The following values are all machine-learning estimates of the named functional's results, rather than calculations or measurements. Some random noise has been added.

The surrogate HSE06 result for the pair binding energy (neutral charge states, negative if unbound) of one Sr atom in place of a host Ge atom with F at a site normally held by Ge as its nearest neighbour in Ge (Fd-3m) is about 3.8 eV.
For the relaxed separation work (lower of the values for leaving the impurity on the film or on the substrate) of Os(0001) on ε-TaN-type TaN(10-11) with 1.2e15 atoms/cm² of Mg trapped beneath the film (remark: this method has passed no lab check, and failed one on pairs that react), surrogate r2SCAN+rVV10 yields about 2.9 J/m2.
For a complex of one Pt atom in an interstitial position and Se occupying one O site at nearest-neighbour separation in θ-Al2O3, the surrogate HSE06 pair binding energy (energy of the isolated neutral defects minus that of the neutral pair) is -0.4 eV.
If you need the binding energy (energy released when two neutral defects form a neutral pair) for a pair of adjacent defects in monoclinic ZrO2 comprising interstitial Au and Bi substituting for O, surrogate HSE06 gives 1.2 eV.
